glassy Ge₅₁Si₃₇In₁₂; ML-r²SCAN (remark: a learned potential made the glass); static dielectric constant 20.9
Fr2KCrH6 in Fm-3m, Fr on K's site; ML-r²SCAN with HSE06 band edges (remark: further charges may be stable); transition level above valence band (0/-1) 4.51 eV